Rough figures, taken from calculations and perturbed at random

Within approximate HSE06, N occupying one O site with a single Ta atom replacing Hf as its nearest neighbour in HfZrO4 (Pc) (an ordered alloy) is found to have a thermodynamic charge transition level (0/-1) from the valence band of 4.79 eV. Within approximate HSE06, the H_i-H_i pair in β-SiC is found to have a transition level above valence band (+2/0) of 1.05 eV. Within approximate HSE06, the Fe-on-Ga substitution and H at an interstitial site on neighbouring sites in wurtzite GaN (P63mc) is found to have a thermodynamic +1/0 level above the valence band of 1.1 eV. Ta substituting for Hf beside Lu at a Hf site in monoclinic HfO2 was studied in approximate HSE06, where its (+1/0) level measured from the valence band maximum equals 0.59 eV. Within approximate HSE06, Ti on the Al sublattice as a nearest neighbour of one Ge atom in place of a host Al atom in α-Al2O3 is found to have a transition level above valence band (+1/-1) of 5.57 eV. Ge on Zr's site next to Hf on Zr's site in monoclinic ZrO2 (P21/c) was studied in approximate HSE06, where its transition level above valence band (+1/0) equals 0.23 eV.